formula & space group & functional & daylight transmittance of a 10 nm film [%] \\
\hline
Ca$_2$AuIn & No. 123 & ML-r2SCAN & 50.0 \\